Estimated by a model fitted to DFT

A Re–In defect pair (ReGa–InGa) in monoclinic gallium(III) oxide was studied in ML-HSE06 hybrid DFT, where its binding energy (Fermi level at the host's own trapped hole's level, positive means attraction) equals -0.85 eV.